Estimates from a network trained on simulations (not simulated directly):

Calculations on Y3Pt8Cu (space group R3m) with ML-r2SCAN yield a Fermi-level density of states of 0.58 per eV per atom. Calculations on Sr3Ag2Al3 (space group Cmcm) with ML-r2SCAN yield an interband ε2 averaged over 800–2500 nm of 34.